At the ML-HSE06 level, Ba$_{3}$B$_{2}$As$_{4}$ (Cmcm) shows a predicted E$_{g}$ (direct) of 1.48 eV. At the ML-r²SCAN+rVV10 level, CsTlB$_{5}$BrO$_{9}$ (P$\bar{4}$) shows a predicted E$_{g}$ (direct) of 2.63 eV. At the ML-r²SCAN+rVV10 level, Ti2Tl6Cu2SnTe9 (P21/m) shows a predicted E$_{g}$ (direct) of 0.66 eV. At the ML-HSE06 level, Ho2PoO2 (Immm) (remark: 4f levels left out) shows a predicted E$_{g}$ (direct) of 2.07 eV. According to ML-r2SCAN, CsAcCr$_{2}$O$_{8}$ (P$\bar{3}$m1) has a predicted E$_{g}$ (direct) of 3.22 eV. According to ML-SCAN, RbNbN2 (I-42d) has a predicted E$_{g}$ (direct) of 2.40 eV. At the ML-HSE06 level, C$_{3}$K$_{4}$AgF$_{7}$O (Cmc2$_{1}$) shows a predicted E$_{g}$ (direct) of 4.90 eV. According to ML-HSE06, MgAlInGeSb$_{4}$ (P2$_{1}$/c) has a predicted E$_{g}$ (direct) of 0.96 eV. According to ML-HSE06, Sn$_{3}$Y$_{4}$F$_{18}$ (P$\bar{4}$2$_{1}$c) has a predicted E$_{g}$ (direct) of 5.24 eV. According to ML-HSE06, ordered SbTe$_{0.5}$S$_{2.5}$ (P2$_{1}$/m) has a predicted E$_{g}$ (direct) of 1.26 eV. At the ML-HSE06 level, Cs$_{8}$K$_{2}$NaLiAs$_{4}$ (P$\bar{1}$) shows a predicted E$_{g}$ (direct) of 0.96 eV. At the ML-r2SCAN level, Bi2Al2Si3O12 (I41/acd) shows a predicted E$_{g}$ (direct) of 3.90 eV. According to ML-r²SCAN+rVV10, ZnCd$_{6}$Te$_{7}$ (R3m) has a predicted E$_{g}$ (direct) of 1.11 eV. According to ML-r2SCAN, LiSiS$_{2}$ (P2/m) has a predicted E$_{g}$ (direct) of 2.38 eV. At the ML-HSE06 level, ZnMgBSe$_{3}$ (Cm) shows a predicted E$_{g}$ (direct) of 2.90 eV. At the ML-HSE06 level, BaV2O5(TeO3) (Pnma) shows a predicted E$_{g}$ (direct) of 3.97 eV. According to ML-HSE06, Mg$_{3}$ZnSe$_{2}$S$_{2}$ (R3) has a predicted E$_{g}$ (direct) of 3.59 eV. According to ML-r²SCAN+rVV10, Hg$_{2}$MnBr$_{6}$ (P$\bar{3}$1m) has a predicted E$_{g}$ (direct) of 1.79 eV. According to ML-HSE06, KTeOF$_{5}$ (P$\bar{1}$) has a predicted E$_{g}$ (direct) of 5.45 eV. At the ML-r²SCAN+U level, NaPbCrF6 (P-31c) shows a predicted E$_{g}$ (direct) of 3.98 eV. At the ML-r²SCAN+U level, K$_{2}$UCuI$_{4}$Br$_{4}$ (Imm2) shows a predicted E$_{g}$ (direct) of 0.83 eV. At the ML-HSE06 level, RbCdRhI$_{6}$ (P312) shows a predicted E$_{g}$ (direct) of 2.42 eV. According to ML-r²SCAN+rVV10, C$_{22}$H$_{22}$Cl$_{2}$Ga$_{2}$ (P$\bar{1}$) has a predicted E$_{g}$ (direct) of 3.83 eV. At the ML-r²SCAN+rVV10 level, AgSc$_{2}$O$_{2}$(PO$_{4}$) (P2$_{1}$2$_{1}$2$_{1}$) shows a predicted E$_{g}$ (direct) of 3.20 eV. At the ML-r²SCAN+U level, TiMnS$_{2}$O$_{8}$ (P2$_{1}$/m) shows a predicted E$_{g}$ (direct) of 2.03 eV. According to ML-r²SCAN+U, Na$_{6}$Mn$_{3}$Fe$_{7}$F$_{26}$ (P312) has a predicted E$_{g}$ (direct) of 2.50 eV. According to ML-r2SCAN, Cs$_{2}$LiRh$_{3}$F$_{12}$ (R$\bar{3}$m) has a predicted E$_{g}$ (direct) of 1.54 eV. At the ML-r2SCAN level, SrMg$_{3}$Nb$_{2}$N$_{6}$ (C2/m) shows a predicted E$_{g}$ (direct) of 1.54 eV. According to ML-HSE06, Ag$_{3}$AuS$_{2}$ (R$\bar{3}$m) has a predicted E$_{g}$ (direct) of 2.58 eV. According to ML-HSE06, SrCdP$_{4}$O$_{12}$ (P2$_{1}$/c) has a predicted E$_{g}$ (direct) of 6.74 eV. According to ML-HSE06, SrZnTa$_{2}$Nb$_{2}$O$_{12}$ (Cm) has a predicted E$_{g}$ (direct) of 4.16 eV. At the ML-r2SCAN level, ZrTc$_{2}$O$_{6}$ (Pbcn) shows a predicted E$_{g}$ (direct) of 1.45 eV.